Estimated by a model fitted to DFT

{"formula": "4H-silicon carbide", "case": "Te-for-Si substitution next to a B-for-Si substitution", "xc": "surrogate HSE06", "binding energy (positive if they attract) (Fermi level at the valence band's top) [eV]": 0.8}
{"formula": "α-Al2O3", "sg": "R-3c", "case": "interstitial Cu next to interstitial Mn", "xc": "ML-estimated HSE06", "binding energy (positive if they attract) (Cu_i(+2) + Mn_i(+2) → Cu_i–Mn_i(+4)) [eV]": -0.93}